Surrogate-model predictions

Crystal	Space group	System	Functional	Result
bixbyite In2O3	-	nearest-neighbor pair of a vacant O site and Mn at an In site	surrogate HSE06	reaction energy gain for Mn_In(0) + v_O(+2) → Mn_In–v_O(+2) 0.37 eV
zinc-blende GaAs	-	Ba in place of one Ga atom paired with a Sn_Ga substitution	ML-predicted HSE06	stabilization energy of the pair in Ba_Ga(0) + Sn_Ga(+1) → Ba_Ga–Sn_Ga(+1) 0.11 eV
hexagonal La2O3	P-3m1	first-neighbour pair formed by one C atom in an interstitial position and Na at an interstitial site	estimated HSE06	neutral-state association energy 1.91 eV
4H-SiC	P63mc	Co_i-Cu_i complex	ML-predicted HSE06	stabilization energy of the pair in Co_i(+2) + Cu_i(+1) → Co_i–Cu_i(+3) -0.63 eV
2H-WSe2	-	As on Se's site next to interstitial W	estimated HSE06	neutral complex dissociation energy 1.69 eV
2H-MoS2	P63/mmc	Co_i defect and the Cl_S substitutional defect on neighbouring sites	ML-predicted HSE06	binding energy (positive if they attract) (Cl_S(+1) + Co_i(+1) → Cl_S–Co_i(+2)) -0.41 eV
rock-salt MgO	-	Te atom occupying an O site beside N replacing an O atom	ML-predicted HSE06	complex binding energy with E_F at the conduction band's bottom 0.16 eV
wurtzite ZnO	-	I_O-Li_Zn pair	ML-estimated HSE06	fixed-charge binding energy for I_O(+2) + Li_Zn(0) → I_O–Li_Zn(+2) 2.08 eV